Task: estimate the ML-DFT (r2SCAN) result for Y2Si2Sn (space group Immm).
Answer: ΔEf -0.7 eV/atom

Task: estimate the ML-r2SCAN+rVV10 result for the Sm–Re exchange defect in ReSm3O8 (space group P21/c) (charge: 0).
Answer: formation energy of a pair of neighbouring anti-site defects 3.7 eV

Task: estimate the ML-r2SCAN+rVV10 with HSE06 band edges result for the cubic CdSe(110)/orthorhombic GeF2(100) heterointerface.
Answer: valence band offset ΔEv (positive if lower in GeF2) 1.2 eV

Q: What does ML-hybrid DFT (HSE06) give for amorphous Se62Ta20Te18 (remark: a learned potential made the glass)?
A: The predicted bandgap without tail states is 1.8 eV.

Q: What does ML-r2SCAN+rVV10 give for the (0001) surface of LaCu3 (space group R-3m)?
A: The work function Φ is 2.6 eV.

Task: estimate the ML-DFT (r2SCAN) result for CaMn2GeN4 (space group Pc).
Answer: ΔEf -0.6 eV/atom

Task: estimate the ML-r2SCAN+rVV10 result for the (111) surface of CuF2 (space group Pnnm).
Answer: ionization potential 7.3 eV

Q: What does ML-r2SCAN+rVV10 give for the Bi–Sr exchange defect in LiBiSrSe3 (space group P21/m) (charge: 0)?
A: The formation energy of a pair of neighbouring anti-site defects is 0.7 eV.

Q: What does ML-r2SCAN+rVV10 give for the (041) surface of Al2(CO3)2(O2) (space group Pbam) (from the bulk band edges)?
A: The ionization potential is 8.1 eV.

Task: estimate the ML-r2SCAN, quasi-harmonic to first order result for Mn21Co7SiMo4 (space group R-3).
Answer: average linear CTE at 300 K (r2SCAN) 12 ppm/K

Task: estimate the ML-DFT (r2SCAN) result for AlPd6Sb2 (space group P-62m).
Answer: K0 145 GPa

Task: estimate the ML-r2SCAN+rVV10 result for an Ir(111) contact to single-layer phosphorene.
Answer: work of separation without relaxation 3.4 J/m^2

Q: What does ML-DFT (r2SCAN) give for the diamond(100)/Hf5Ga3 interface?
A: The interface energy per unit area is 3.2 J/m^2.

Q: What does ML-r2SCAN+rVV10 give for amorphous Ga0.66Ge0.34O1.67 (remark: a learned potential made the glass)?
A: The energy of formation from the elements is -1.9 eV/atom.

Q: What does ML-DFT (r2SCAN) give for a (013)-oriented Bi3Sr5N surface (space group Immm)?
A: The work function Φ is 3.2 eV.

Task: estimate the ML-hybrid DFT (HSE06) result for Ga2CaBaO5 (space group P-1).
Answer: predicted band gap 4.7 eV

Task: estimate the ML-DFT (r2SCAN) result for the neutral hafnium vacancy in InHf2Ge (space group P21/m) (Hf-rich).
Answer: formation energy E_f 2.2 eV

Task: estimate the ML-HSE06 + SOC result for the GaAs/GaP0.5625Sb0.4375 heterojunction, (001) orientation, at the in-plane lattice constant of InP (remark: this method failed a lab check).
Answer: conduction band offset ΔEc (positive if lower in GaAs) 0.4 eV

Task: estimate the ML-hybrid DFT (HSE06) result for Ra on Ag's site in Ra2LaAg5S6 (space group C2/m) (remark: further charges may be stable).
Answer: (0/+1) thermodynamic transition level above the valence band edge 2.2 eV

Task: estimate the ML-DFT (r2SCAN) result for SnV2Ta2GeN2 (space group P-3m1).
Answer: resistivity ρ at 300 K 43 μΩ cm

Task: estimate the ML-DFT (r2SCAN) result for amorphous Zr0.56Ti0.19Nb0.15Al0.1O2.025 (remark: a learned potential made the glass).
Answer: static dielectric constant ε0 23

Task: estimate the ML-DFT (r2SCAN) result for the InGaP2(110)/ScB2 interface.
Answer: interface energy per unit area 0.8 J/m^2

Q: What does ML-DFT (r2SCAN) give for YBiO3 (space group Pnma)?
A: The high-frequency dielectric constant is 5.1.

Q: What does ML-r2SCAN+rVV10 with HSE06 band edges give for the cubic SrF2(111)/zinc-blende BeTe(110) heterointerface?
A: The valence band offset ΔEv (positive if lower in BeTe) is -5.7 eV.